Output of a DFT surrogate for materials that may not exist (not first-principles results):

Compound	Symmetry	Functional	Interband part of Im ε(ω) at a photon energy of 1 eV
Sr2Au4Sn3Bi	#115	ML-r2SCAN meta-GGA	28.2
In6GaSnRh8	#8	ML-r2SCAN meta-GGA	22.2
Nd5GeS4	#87	ML-r2SCAN meta-GGA	2.52
TbMg2Au2Ir2	R-3m	ML-r2SCAN meta-GGA	33.5
Ir2O	P-3m1	ML-r2SCAN meta-GGA	36.4
HfPt2Al	#123	ML-r2SCAN meta-GGA	22.9
Sc2Pt2GaGe3	#8	ML-r2SCAN meta-GGA	29.9
TiCu2In7	I4/mmm	ML-r2SCAN meta-GGA	48.2
ZrRhPtGe	F-43m	ML-r2SCAN meta-GGA	23.7
CsLaSb4	#65	ML-r²SCAN+rVV10	16.8
Sc2Pt2InZn3	#8	ML-r2SCAN meta-GGA	34.1
BaNi2	#115	ML-r2SCAN meta-GGA	25.4
NbPd6In5	#71	ML-r2SCAN meta-GGA	44.6
BaMgZnAl2	#10	ML-r2SCAN meta-GGA	24.1
Ca3MgRh	C2/m	ML-r2SCAN meta-GGA	27.0
Rh4Ga	I4/m	ML-r2SCAN meta-GGA	84
ScHf2Au5	Pbam	ML-r2SCAN meta-GGA	34.3
HgIn2S	#160	ML-r²SCAN+rVV10	11.7
GaMg2Cu3	#194	ML-r2SCAN meta-GGA	44.4
La5Zn2CdO2	Pmm2	ML-r2SCAN meta-GGA	34.3
CaFeAl2	#63	ML-r2SCAN meta-GGA	28.3
Ta11Hf4B20	#71	ML-r2SCAN meta-GGA	33.0
AgSn5N4	#139	ML-r2SCAN meta-GGA	17.2
Ba2Ta2Zn3WAu	#115	ML-r2SCAN meta-GGA	28.3
ScCo2B2	#15	ML-r2SCAN meta-GGA	36.0
ordered Ba1.5Sr0.5Zn	#99	ML-r2SCAN meta-GGA	26.1
Pd5As	#65	ML-r2SCAN meta-GGA	50.0
Y12MgCo6	#204	ML-r2SCAN meta-GGA	32.9
Ca2Ag6AuZn	#12	ML-r2SCAN meta-GGA	35.2
Ba2BZn4Ga3	P-4m2	ML-r2SCAN meta-GGA	24.3
V3W2	I4/mmm	ML-r2SCAN meta-GGA	23.5
Ag7Au2Al2	#12	ML-r2SCAN meta-GGA	39.2